Surrogate-model predictions

hexagonal GaN, complex of magnesium incorporated on the gallium sublattice and the gallium vacancy
functional: estimated HSE06
pair binding energy (energy cost of separating the pair) for (Mg_Ga-V_Ga)[-] from Mg_Ga[-] + V_Ga[0]: 0.03 eV

4H-SiC (P6₃mc), complex of silver incorporated on the carbon sublattice and a silicon interstitial
functional: surrogate HSE06
pair binding energy (energy cost of separating the pair) for neutral pair from neutral constituents: 4.56 eV

m-HfO₂, complex of niobium incorporated on the hafnium sublattice and interstitial beryllium
functional: ML-estimated HSE06
pair binding energy (energy cost of separating the pair) for (Nb_Hf-Beᵢ)[2+] from Nb_Hf[0] + Beᵢ[2+]: 0.2 eV